C3GaTa4(10-10) in P6_3/mmc by an ML model of the study of adsorption in HSE06 (starting from r2SCAN's structures) -> E_ad of H using HSE06 -0.44 eV
AlMn2Te6Ti(11-2) in C2/m by ML-RPBE -> E_ads of COOH (RPBE) -0.24 eV
MoAlB in P3212, (2-1-11) surface by ML-RPBE -> RPBE-calculated nitrogen adsorption energy ΔE_N* -1.16 eV
GeRhSc(101) in C2/m by ML-r²SCAN -> ΔE_ads(H2O) at the r²SCAN level -0.96 eV
BeIr2Nb2Sn5V12(11-21) in P31m by an ML model of the study of adsorption in HSE06 (starting from r2SCAN's structures) -> E_ad of S using HSE06 -3.33 eV
OsTe4Th5(121) in P4/m by ML-r²SCAN -> H adsorption energy (r2SCAN) -0.76 eV
Lu4Te7Y(001) in C2/m by ML-r²SCAN -> H adsorption energy (r2SCAN) -0.36 eV
Pd8Al2Sb in Imm2, (010) surface by an ML model of the study of adsorption in HSE06+D4 (starting from r2SCAN's structures) -> HSE06-D4 E_ad of H -0.53 eV
NiPdSn2 in Pmc21, (001) surface by ML-RPBE -> RPBE-calculated hydrogen adsorption energy ΔE_H* -0.04 eV
Ba11PdP4 in P1, (10-2) surface by ML-RPBE -> RPBE-calculated nitrogen adsorption energy ΔE_N* -0.79 eV
Po2Te in P3112, (0001) surface by ML-RPBE -> RPBE-calculated sulfur adsorption energy ΔE_S* 0.81 eV
Be3SiSn4(001) in I-42m by ML-r²SCAN -> ΔE_ads(NH3) at the r²SCAN level -1.10 eV
Hf3Pt(211) in Pm-3n by ML-r²SCAN -> F adsorption energy (r2SCAN) -3.15 eV
GaTa3Tb2(0001) in P6_3/mmc by an ML model of the study of adsorption in HSE06 (starting from r2SCAN's structures) -> E_ad of F using HSE06 -2.63 eV
Ga7Mn9(101) in P4mm by ML-RPBE -> E_ads of CH3 (RPBE) 0.50 eV
MnNiS4(101) in Imma by ML-r²SCAN -> H adsorption energy (r2SCAN) -0.41 eV
VMnCo4Ge2 in I41/amd, (101) surface by ML-RPBE -> RPBE-calculated hydrogen adsorption energy ΔE_H* -0.69 eV
Y2TaC2 in P-3m1, (01-12) surface by ML-RPBE -> E_ads of CO (RPBE) -2.41 eV
Ag3SeTaTe3(010) in Pmn2_1 by an ML model of the study of adsorption in HSE06+D4 (starting from r2SCAN+rVV10's structures) -> HSE06-D4 E_ad of O 1.66 eV
As2Ti3W(100) in P4/mmm by an ML model of the study of adsorption in HSE06 (starting from r2SCAN's structures) -> ΔE_ads(CO) at the HSE06 level -2.53 eV
TiCr2Fe2N4 in C2/m, (10-1) surface by ML-RPBE -> E_ads of CO (RPBE) -1.13 eV
CuNiSi2(201) in P2_1/m by ML-RPBE -> RPBE-calculated nitrogen adsorption energy ΔE_N* 0.05 eV
O2P3Zr8(11-20) in R3m by ML-RPBE -> E_ads of OH (RPBE) -2.29 eV
Ca2NPdRh(212) in P4/mmm by ML-RPBE -> RPBE-calculated hydrogen adsorption energy ΔE_H* -0.49 eV